Throughout this document, values are a machine-learned model's estimates of what the named functional would produce, not calculations or measurements. Some random noise has been added.

This section concerns ruthenium(0001) in contact with bismuth oxychloride (001) across an interface containing carbon impurities at 7.9e14 cm⁻² (remark: this method failed a lab check: a work of adhesion's change between two substrates), whose film-substrate work of separation (including relaxation, with the impurity remaining on the surface where it is more stable) in ML-r2SCAN+rVV10 is 0.49 J/m2.
With exchange and correlation described by ML-HSE06 hybrid DFT, the E<sub>bind</sub> (neutral defects, energy released on pairing) for the vacancy–Ag complex (V<sub>In</sub>–Ag<sub>Zn</sub>) in InGaZnO<sub>4</sub> (P2/m, an ordered alloy) is 0.6 eV.
In this work, the association energy (neutral defects, energy cost of separating the pair) for a B–Mn defect pair (B_i–Mn_i) in zircon-type ZrSiO4 at the ML-HSE06 hybrid DFT level is 0.89 eV.
For magnesium(0001) bonded to lithium fluoride (110) with hydrogen at 1.00 monolayer coverage in between (remark: this method failed a lab check: a work of adhesion's change between two substrates), the interfacial work of separation at the ML-r2SCAN+rVV10 level of theory is 0.7 J/m2.
Within ML-HSE06 hybrid DFT, the interstitial trapping energy (energy before capture minus energy after, neutral charge states throughout) for the iron interstitial trapped by the dopant-decorated vacancy In3V in silicon-I comes to 2.17 eV.
For the binding energy of the added interstitial for a vacancy with two Mg on neighbouring lattice sites in diamond-cubic Ge with interstitial lithium attached (remark: all defects neutral), the ML-HSE06 hybrid DFT value is 1.11 eV.
